ML estimates for known or invented materials

[ML-HSE06 hybrid DFT] La₉Al₂Cu₃BSe₂₁ in Amm2, orthorhombic: predicted E_g = 0.04 eV
[ML-HSE06+D3] RbEuAsS3 in P21/c: predicted E_g = 2.14 eV
[ML-HSE06 hybrid DFT] Be₃₆(BPAg)(BAg₂)₃₅ in Fmm2, orthorhombic: predicted E_g = 0.00 eV
[ML-HSE06 hybrid DFT] Na₂PuCuAgSe₄ in C2/m, monoclinic: predicted E_g = 0.37 eV
[ML-HSE06 hybrid DFT] K₃YSc₂O₆ in C2/m, monoclinic: predicted E_g = 5.50 eV
[ML-HSE06 hybrid DFT] SrAlOsS₆ in P3̄m1, trigonal: predicted E_g = 0.36 eV
[ML-HSE06 hybrid DFT] Y16Bi15GaO48 in R3: predicted E_g = 4.12 eV
[ML-HSE06+D3] Pd₄PtCu₄Mo in R3m, rhombohedral: predicted E_g = 0.00 eV
[ML-GW (G0W0@r2SCAN)] Al₂SiS in I4̄2d, tetragonal: predicted E_g = 2.13 eV
[ML-HSE06 hybrid DFT] Te3As4P in Cmcm: predicted E_g = 0.00 eV
[ML-HSE06 hybrid DFT] Mg4Be3Si3O12Se in P4/nmm: predicted E_g = 5.65 eV
[ML-HSE06 hybrid DFT] BeY2Te4 in R-3m: predicted E_g = 1.47 eV
[ML-GW (G0W0@HSE06)] Cu₂NiO₃ in C2/c, monoclinic: predicted E_g = 2.49 eV
[ML-HSE06 hybrid DFT] Na₂AlSi₃ON₅ in P3₁, trigonal: predicted E_g = 5.31 eV
[ML-HSE06 hybrid DFT] BaSnSiS₄ in P2₁/m, monoclinic: predicted E_g = 2.95 eV
[ML-HSE06 hybrid DFT] lithium samarium tungstate in I4̄, tetragonal (remark: 4f levels left out): predicted E_g = 5.49 eV
[ML-HSE06 hybrid DFT] C₈H₄Ga₃N₇ in C2/c, monoclinic: predicted E_g = 4.55 eV
[ML-HSE06 hybrid DFT] RbTl₂CdCl₅ in Immm, orthorhombic: predicted E_g = 4.04 eV
[ML-HSE06+D3] PTeS3 in P21/m: predicted E_g = 0.00 eV
[ML-HSE06 hybrid DFT] AgBi₂TaO₄(PoO₃)₂ in P1̄, triclinic: predicted E_g = 3.31 eV
[ML-PBE0] Sr₁₆YSn₇O₃₂ in Pm, monoclinic: predicted E_g = 2.32 eV
[ML-HSE06 hybrid DFT] CsNaK₂OBr₂ in I4mm, tetragonal: predicted E_g = 2.57 eV
[ML-HSE06 hybrid DFT] Sr₉La₃BP₁₀ in P1̄, triclinic: predicted E_g = 1.24 eV
[ML-HSEsol] BaYMnO₄ in Pnma, orthorhombic: predicted E_g = 2.86 eV